Surrogate-model predictions

Q: What does ML-estimated HSE06 give for As on N's site next to K on Ga's site in wurtzite GaN (space group P63mc)?
A: The binding energy Eb (> 0 is attractive) for Fermi energy at mid-gap is 0.33 eV.

Task: estimate the surrogate HSE06 result for N on O's site next to interstitial C in alpha-Al2O3 (space group R-3c).
Answer: binding energy Eb (> 0 is attractive) for N(O) (q = -1) + Cᵢ (q = 0) ⇌ (N(O)–Cᵢ) (q = -1) 1.13 eV

Q: What does ML-HSE06 give for a beryllium dopant on a silicon site complexed with a titanium dopant on a silicon site in HfSiO₄ (space group I4₁/amd, #141)?
A: The binding energy Eb (> 0 is attractive) for Fermi energy at mid-gap is 0.23 eV.

Task: estimate the ML-estimated HSE06 result for S on O's site next to interstitial Fe in Si2N2O (space group Cmc21).
Answer: binding energy Eb (> 0 is attractive) for neutral defects 0.54 eV

Task: estimate the ML-estimated HSE06 result for interstitial K next to interstitial O in alpha-quartz SiO2 (space group P3221).
Answer: binding energy Eb (> 0 is attractive) for Fermi energy at the valence band edge -0.76 eV

Q: What does estimated HSE06 give for Al on C's site next to Cl on C's site in C (space group Fd-3m)?
A: The binding energy Eb (> 0 is attractive) for Al(C) (q = -1) + Cl(C) (q = +1) ⇌ (Al(C)–Cl(C)) (q = 0) is 2.42 eV.

Task: estimate the ML-estimated HSE06 result for a tellurium dopant on a carbon site complexed with interstitial copper in 4H-SiC.
Answer: binding energy Eb (> 0 is attractive) for Te(C) (q = +2) + Cuᵢ (q = +1) ⇌ (Te(C)–Cuᵢ) (q = +3) -0.71 eV

Task: estimate the ML-HSE06 result for a molybdenum dopant on a copper site complexed with a tungsten dopant on a copper site in Cu₂O (space group Pn3̄m, #224).
Answer: binding energy Eb (> 0 is attractive) for Fermi energy at the valence band edge -0.4 eV

Task: estimate the ML-estimated HSE06 result for a tantalum dopant on an indium site complexed with a zinc-on-gallium antisite defect in InGaZnO₄ (space group P2/m, #10) (modeled as an ordered alloy).
Answer: binding energy Eb (> 0 is attractive) for Ta(In) (q = +2) + Zn(Ga) (q = 0) ⇌ (Ta(In)–Zn(Ga)) (q = +2) 0.14 eV

Q: What does surrogate HSE06 give for Zn on Si's site next to interstitial vanadium (V, which isn't a vacancy) in diamond cubic Si (space group Fd-3m)?
A: The binding energy Eb (> 0 is attractive) for neutral defects is 2.62 eV.

Task: estimate the ML-HSE06 result for Be on Sn's site next to Y on Sn's site in rutile SnO2 (space group P42/mnm).
Answer: binding energy Eb (> 0 is attractive) for Be(Sn) (q = 0) + Y(Sn) (q = 0) ⇌ (Be(Sn)–Y(Sn)) (q = 0) 1.6 eV

Task: estimate the ML-HSE06 result for an arsenic dopant on an oxygen site complexed with interstitial vanadium in ZnO.
Answer: binding energy Eb (> 0 is attractive) for Fermi energy at the conduction band edge 1.07 eV